Rough figures, taken from calculations and perturbed at random

approximate r²SCAN predicts that C migration by the interstitial mechanism in ZrO2 [P21/c] (monoclinic, charge -2) has a 2D migration barrier in the (1 0 0) plane of 1.99 eV. approximate HSE06 gives vacancy-assisted diffusion of substitutional Ge on Al sites in Al2O3 (alumina) [C2/m] (θ-phase, doubly negative) a migration energy along [0 1 0] of 2.84 eV. approximate r²SCAN predicts that Cl diffusing interstitially in SiC (silicon carbide) [P63mc] (4H, singly positive) has a 2D migration barrier in the (0 0 1) plane of 2.11 eV. approximate r²SCAN gives vacancy-assisted diffusion of substitutional As on Te sites in ZnTe (zinc telluride) [F-43m] (zinc-blende, singly positive) an energy barrier for three-dimensional migration of 2.58 eV.